Estimated by a model fitted to DFT

surrogate DFT-HSE06 predicts that a nearest-neighbor Mn_i–Mg_Hf pair in orthorhombic hafnium(IV) oxide (HfO2) (space group #29) has a binding energy (positive if they attract) (between neutral defects) of 5.87 eV.
estimated DFT-r2SCAN gives Co interstitial migration in monoclinic aluminum(III) oxide (Al2O3) (space group #12) (θ-phase, triply positive) a migration barrier of 1.47 eV.
estimated DFT-HSE06 gives a nearest-neighbor F_C–Be_C pair in 4H-carborundum a binding energy (positive if they attract) (between neutral defects) of 4.32 eV.
ML-DFT-HSE06 gives a nearest-neighbor Sc_Si–As_O pair in alpha-quartz silicon(IV) oxide a binding energy (positive if they attract) (As_O(+2) + Sc_Si(+1) → As_O–Sc_Si(+3)) of 5.48 eV.
surrogate DFT-HSE06 predicts that a nearest-neighbor Cl_i–Sc_Al pair in wurtzite aluminium nitride (space group #186) has a binding energy (positive if they attract) (Sc_Al(0) + Cl_i(0) → Sc_Al–Cl_i(0)) of 0.57 eV.
ML-predicted DFT-HSE06 predicts that F migration by the interstitial mechanism in TiO2 (space group I41/amd) (anatase, charge +1) has a migration barrier of 2.04 eV.
ML-predicted DFT-HSE06 predicts that a nearest-neighbor Li_In–Ca_In pair in bixbyite diindium trioxide has a binding energy (positive if they attract) (Ca_In(0) + Li_In(+1) → Ca_In–Li_In(+1)) of 1.4 eV.
surrogate DFT-HSE06 predicts that a nearest-neighbor N_O–B_Zr pair in m-zirconium(IV) oxide has a binding energy (positive if they attract) (B_Zr(-1) + N_O(+3) → B_Zr–N_O(+2)) of 3.54 eV.